Estimates, from a fitted model

Columns: ML-estimated thermal conductivity [W m⁻¹ K⁻¹]; ML-estimated enthalpy of formation ΔH_f [eV/atom]; ML-estimated volume per atom [Å³ per atom]; ML-estimated bulk modulus [GPa]
CrFeSb 5.00 -0.08 16.00 103
Al0.9Ga0.1N 27.7 -1.6 10.56 206
H5V3Cu2F 14.7 -0.46 8.16 115
KSmSe2 2.55 -2.0 29.9 37.8
LiBrO3 1.43 -0.74 13.27 30.4
Cd0.5Be0.5Te 3.39 -0.44 27.3 51
RbHICl7 0.472 -0.71 26.9 10.3
ZnMg2P2 3.44 -0.69 18.97 64
CaMgGeO4 olivine 3.78 -2.8 12.97 99
K8Sb6O19 3.33 -1.9 15.69 66
KNbCu3Ge3O12 2.78 -1.8 13.12 81
ClSe4W3 3.75 -0.57 21.4 44.0
NaFe0.58Cu0.42As 2.91 -0.38 19.39 42.1
Cu0.204Au0.476Ag0.3InTe2 0.99 -0.28 31.4 41.7
Ge2SiSe4 [No. 14] 1.19 -0.37 25.8 21.5
Er3CeS6 1.34 -2.4 23.0 80
Ba6Mn25S27 1.64 -1.3 21.4 44.9
NaBiTe1.4S0.6 [No. 225] 0.484 -0.59 29.8 31.0
Y0.98Sc0.02VO4 9.2 -3.2 13.26 134
MgSr2Te3 [No. 36] 1.49 -1.6 33.5 37.3
CeCd3 25.7 -0.31 24.4 57
Tm3Ag3MoSe7S 0.58 -1.1 22.7 61
CaCu2Sb2 23.7 -0.47 21.4 66
K2PH5O6 0.88 -1.7 11.52 26.9